Estimates, from a fitted model

Columns: ML-estimated band-gap energy [eV]; ML-estimated Debye temperature Θ_D [K]; ML-estimated thermal conductivity [W/(m K)]
Tl4TePtCl12, 1.9, 132, 0.433
CsTb9(Cd2S9)2, 2.4, 237, 1.80
Eu2Mg0.01Cd0.99As2, 0.72, 222, 1.27
Cs2SnI5.1Cl0.9, 1.4, 101, 0.381
KRu(SO3)2, 2.2, 281, 2.61
Pb0.89Ag0.11Se, 0.39, 158, 0.53
Rb0.6Cs0.4F (Fm-3m), 9.9, 200, 0.93
Rb2GeTeO6, 4.1, 341, 2.56
NaScSe1.99S0.01O6, 5.5, 342, 2.00
CuC0.952O0.96Cs0.952Cl0.04, 2.8, 175, 1.40
Sr2ZnS2Sc2Se2, 1.4, 298, 4.43
Cu1.71Ag0.29ZnSnS4, 1.5, 296, 2.51
NdCuSeO, 2.7, 274, 2.22
CuBi(AsSe3)2, 0.9, 175, 0.95
(TaH4)2SnF6, 5.2, 215, 2.64
Na10Cd4Si4S17, 3.2, 262, 1.13
Au0.04Cu0.96HgSeCl, 1.8, 153, 0.53
Sr2Ge2(SeO5)3, 4.7, 400, 3.02
LiMo3TiSe3.95S0.05, 0.8, 238, 2.04
GaInSe3, 2.1, 203, 1.05
Yb2HgS4, 2.1, 206, 1.57
Ba4Ge3S9Cl1.95I0.05, 2.9, 221, 0.82
RbCu2Br3, 3.7, 138, 0.378
ZnSc2S0.2O3.8, 4.8, 573, 6.8
CsYbHgS3, 2.5, 166, 0.94
ScNb2NO5, 2.5, 538, 3.12
TaScO4, 5.1, 510, 5.1
Ba4AlTaS8, 2.5, 226, 0.68
CuTb0.7Bi0.3SCl2, 1.8, 225, 0.64
GdFeAuSe3, 1.0, 179, 0.95
RbGdSe1.95Te0.05O6, 4.5, 250, 1.33
Li4Sr0.94Ca0.06P2, 2.1, 491, 3.25